Estimates, from a fitted model

ML-estimated atomic volume [Å³]:
CeMgRuH$_4$: 11.7
NaTlC$_4$N$_4$ (Fd$\bar{3}$m): 21
Lu$_2$H$_2$W$_3$Se$_3$Cl$_{11}$: 24
NaLi7Ge8: 19.4
BaZrS$_{1.58}$Se$_{1.42}$: 26
CdTeCl: 29
Pb$_{0.525}$Sr$_{0.475}$Zr$_{0.53}$Ti$_{0.47}$O$_3$: 13.1
Ba$_9$Nb$_2$Ge$_{12}$: 29
DyH$_2$BrO$_2$: 12.9
NaPrV$_4$O$_{12}$: 14.0
TiSeBr$_3$ (C2/c): 30
YAl$_2$Ir$_5$: 15.4
K2Ba3(P2O7)2: 16.0
Sr$_5$Ge$_2$C$_2$O$_{13}$: 14.0
RbBi$_3$Cl$_{10}$: 28
Zr$_4$Nb$_2$O: 18.6
Tm5(SiMo)2: 22
Cs2LiTaSe4: 35
Pt$_2$SmMoO$_6$: 13.3
Mg$_3$Fe$_4$O$_9$: 10.6
K2BiCl5O20: 14.9
KLi2B3Si12O30: 12.1
Sr$_4$P$_5$: 26
LaAsWO: 18.9
SnRh$_2$S$_5$: 18.1
PH8CNO3: 8.5
VPWSe$_3$: 19.3
Rb$_2$Cu$_2$S$_3$O$_{12}$: 14.0
SrGa$_2$Ge$_2$Se$_8$: 27
PdS$_2$Cl$_6$: 26
DyHf$_2$AlSiC: 17.6
SrCs$_4$Mo$_3$O$_{12}$: 20